Au₂Fe₂In [Immm, orthorhombic]
functional: ML-r2SCAN meta-GGA
cohesive energy with SOC: 3.7 eV/atom